# Output of a DFT surrogate for possibly hypothetical materials (not calculations)

Q: What does ML-r2SCAN meta-GGA give for LaMgAl3C2N2 [C2/m] (at 300 K)?
A: The phonon thermal conductivity of the isotopically pure crystal is 8.1 W/mK.

Q: What does ML-r²SCAN+rVV10 give for MgGaCrS4 [Imma, no. 74]?
A: The direction-averaged phonon thermal conductivity of the isotopically pure crystal at 300 K from the Boltzmann transport equation with r2SCAN is 8.2 W/mK.

Q: What does ML-r²SCAN+rVV10 give for CsRhH4 [C2/c, no. 15]?
A: The direction-averaged phonon thermal conductivity of the isotopically pure crystal at 300 K from the Boltzmann transport equation with r2SCAN is 2.87 W/mK.

Q: What does ML-r²SCAN+U give for Co4Si3GeO12 [R-3, no. 148] (temp. 300 K)?
A: The phonon thermal conductivity of the isotopically pure crystal is 11.2 W/mK.

Q: What does ML-r2SCAN meta-GGA give for lutetium scandate (LuScO3) [R-3, no. 148] (temp. 300 K)?
A: The phonon thermal conductivity of the isotopically pure crystal is 10.5 W/mK.

Q: What does ML-r2SCAN meta-GGA give for iron(II) tantalate (FeTa2O6) [P42/mnm, no. 136] (temperature: 300)?
A: The direction-averaged phonon thermal conductivity of the isotopically pure crystal at 300 K from the Boltzmann transport equation with r2SCAN is 6.3 W/mK.

Task: estimate the ML-r2SCAN meta-GGA result for La3YHf4S4O10 [P-1, no. 2] (temp. 300 K).
Answer: phonon thermal conductivity of the isotopically pure crystal 5.4 W/mK

Task: estimate the ML-r2SCAN meta-GGA result for Rb3Mg2Cl7 [I4/mmm, no. 139] (temperature: 300).
Answer: direction-averaged phonon thermal conductivity of the isotopically pure crystal at 300 K from the Boltzmann transport equation with r2SCAN 1.04 W/mK

Task: estimate the ML-r2SCAN meta-GGA result for Cs5SnBiP2 [P-1, no. 2] (temp. 300 K).
Answer: phonon thermal conductivity of the isotopically pure crystal 0.263 W/mK

Task: estimate the ML-r2SCAN meta-GGA result for Ag2InBSe4 [I-4, no. 82].
Answer: direction-averaged phonon thermal conductivity of the isotopically pure crystal at 300 K from the Boltzmann transport equation with r2SCAN 0.53 W/mK

Task: estimate the ML-r²SCAN+rVV10 result for MgIr2Se4 [Fd-3m, no. 227] (temperature: 300).
Answer: direction-averaged phonon thermal conductivity of the isotopically pure crystal at 300 K from the Boltzmann transport equation with r2SCAN 17.4 W/mK

Q: What does ML-r2SCAN meta-GGA give for AlGa3N4 [P-43m] (temperature: 300)?
A: The direction-averaged phonon thermal conductivity of the isotopically pure crystal at 300 K from the Boltzmann transport equation with r2SCAN is 158 W/mK.

Q: What does ML-r2SCAN meta-GGA give for ZnZr2WO8 [P-1, no. 2] (temp. 300 K)?
A: The phonon thermal conductivity of the isotopically pure crystal is 3.3 W/mK.

Task: estimate the ML-r2SCAN meta-GGA result for Ca2GeS4 [Ama2, no. 40] (temperature: 300).
Answer: direction-averaged phonon thermal conductivity of the isotopically pure crystal at 300 K from the Boltzmann transport equation with r2SCAN 0.88 W/mK

Task: estimate the ML-r2SCAN meta-GGA result for Cu16TcB15S32 [P-4].
Answer: direction-averaged phonon thermal conductivity of the isotopically pure crystal at 300 K from the Boltzmann transport equation with r2SCAN 6.4 W/mK

Task: estimate the ML-r2SCAN meta-GGA result for K3Ho(PS4)2 [I4/mcm, no. 140] (temp. 300 K).
Answer: phonon thermal conductivity of the isotopically pure crystal 0.60 W/mK

Q: What does ML-r2SCAN meta-GGA give for CdZnAs4 [Cc, no. 9] (temperature: 300)?
A: The direction-averaged phonon thermal conductivity of the isotopically pure crystal at 300 K from the Boltzmann transport equation with r2SCAN is 4.8 W/mK.

Q: What does ML-r2SCAN meta-GGA give for Ca15PoS14 [P63/mmc, no. 194]?
A: The direction-averaged phonon thermal conductivity of the isotopically pure crystal at 300 K from the Boltzmann transport equation with r2SCAN is 4.5 W/mK.

Task: estimate the ML-r2SCAN meta-GGA result for HgZn2S3 [Fdd2, no. 43].
Answer: direction-averaged phonon thermal conductivity of the isotopically pure crystal at 300 K from the Boltzmann transport equation with r2SCAN 1.88 W/mK

Task: estimate the ML-r2SCAN meta-GGA result for Li3RaP2 [C2/m, no. 12] (temperature: 300).
Answer: direction-averaged phonon thermal conductivity of the isotopically pure crystal at 300 K from the Boltzmann transport equation with r2SCAN 1.69 W/mK

Task: estimate the ML-r²SCAN+rVV10 result for Cs2Na12S7 [P-3, no. 147] (temp. 300 K).
Answer: phonon thermal conductivity of the isotopically pure crystal 1.37 W/mK

Q: What does ML-r2SCAN meta-GGA give for La3Ta3Ti3Si4O24 [P312, no. 149] (temperature: 300)?
A: The direction-averaged phonon thermal conductivity of the isotopically pure crystal at 300 K from the Boltzmann transport equation with r2SCAN is 2.87 W/mK.

Task: estimate the ML-r2SCAN meta-GGA result for NaSrScI6 [P-31c, no. 163] (temperature: 300).
Answer: direction-averaged phonon thermal conductivity of the isotopically pure crystal at 300 K from the Boltzmann transport equation with r2SCAN 0.43 W/mK

Q: What does ML-r2SCAN meta-GGA give for Lu8SBr2O10 [P-1, no. 2] (temp. 300 K)?
A: The phonon thermal conductivity of the isotopically pure crystal is 4.2 W/mK.